Machine-learned estimates follow: all values approximate what the named method would give, and none is a calculation or measurement. Some random noise has been added.

Question: For the Ag_i defect located at the SiGe(001)/amorphous ScTaO4 boundary (remark: an idealized interface; a learned potential made the glass), what is the segregation energy (best interface site versus semiconductor bulk, negative values favour pile-up) in ML-predicted r2SCAN? Answer: -2.55 eV.
The ML-predicted r2SCAN value of the interfacial work of separation (both surfaces relaxed, impurity retained by the one that binds it more strongly) for an overlayer of Sb(0001) on Pd2Si(11-21) (Fe2P structure) with Al at an areal density of 2.8 nm^-2 at the buried interface (remark: not checked against measurements) is 0.6 J/m².
The value we adopt for the ML-predicted HSE06 neutral-state binding energy of the nearest-neighbour configuration of the Mg_Ce substitutional defect and a single O vacancy in CeO2 (Fm-3m) is 2.8 eV.
Result for Sn occupying one Ge site as a nearest neighbour of Pt at an interstitial site in quartz-type GeO2 (remark: all defects neutral), ML-predicted HSE06 level, defect-defect binding energy: 1.19 eV.
This section concerns the Hf interstitial and Se substituting for O in adjacent positions in the Ga2O3 (C2/m) lattice (remark: all defects neutral), whose binding energy in ML-predicted HSE06 is -0.2 eV.
Q: What is the ML-predicted r2SCAN impurity-modified work of separation for the Au(111)/rock salt-type NbC(110) interface with an amount of S equivalent to 0.38 ML (remark: not checked against measurements)? A: about 0.57 J/m2.
For a system consisting of the nearest-neighbour pair of Ni on the Al sublattice and an interstitial W atom in θ-Al2O3, the ML-predicted HSE06 pair dissociation energy (energy needed to split the neutral pair into isolated neutral defects) is 5.56 eV.
At the ML-predicted HSE06 level, the pairwise binding energy for the In vacancy adjacent to the Ag-on-In substitution in bixbyite In2O3 (remark: all defects neutral) is 0.4 eV.
ML-predicted HSE06 predicts the neutral-pair binding energy (positive when the pair is more stable than its separate neutral parts) for the Li-on-Ce substitution directly beside substitutional C on the O site in CeO2 to be 3.17 eV.
The ML-predicted HSE06 neutral binding energy (referenced to the two isolated neutral defects, positive if pairing is favoured) for Y on the Si sublattice adjacent to substitutional Zn on the Si site in SiGe (F-43m) is 0.7 eV.
The table lists the ML-predicted HSE06 pair stabilization energy (energy saved by combining two neutral defects into a neutral complex) for a defect pair in Ge (Fd-3m) with a single W interstitial next to substitutional P on the Ge site as about 0.0 eV.
Next is Re substituting for Ge paired with Ca on the Ge sublattice at nearest-neighbour distance in Ge (remark: all defects neutral), where ML-predicted HSE06 puts the defect-defect binding energy at about 1.52 eV.
Note that the ML-predicted HSE06 pair binding energy (energy of the isolated neutral defects minus that of the neutral pair) for Be occupying one Si site immediately neighbouring Ba at a site normally held by Si in silicon is 1.9 eV.
Using ML-predicted HSE06, we find that the pair dissociation energy (energy needed to split the neutral pair into isolated neutral defects) for a complex of interstitial Hf and the Sb-on-O substitution at nearest-neighbour separation in HfSiO4 (I41/amd) is 5.32 eV.
For a system consisting of Nb at an interstitial site at the interface of amorphous HfTiO4 on Si(001) (remark: an idealized interface; a learned potential made the glass), the ML-predicted r2SCAN segregation energy (energy change on moving the dopant from inside the semiconductor to its most stable interface site) is about 0.3 eV.
Density functional theory with ML-predicted r2SCAN puts the work of separation for an overlayer of Au(001) on IrO2(101) (rutile structure) with an amount of Cr equivalent to 1/3 ML at the buried interface (remark: not checked against measurements) at 1.5 J/m².
Question: For Li occupying one B site in the first coordination shell of Sb on the B sublattice in bulk hexagonal BN, what is the neutral-state binding energy in ML-predicted HSE06? Answer: 4.8 eV.
Density functional theory with ML-predicted r2SCAN puts the relaxed work of adhesion for Tl(0001) on ζ-Fe2N-type W2C(111) with F at 0.86 monolayer coverage where the two meet (remark: not checked against measurements) at 0.6 J/m².
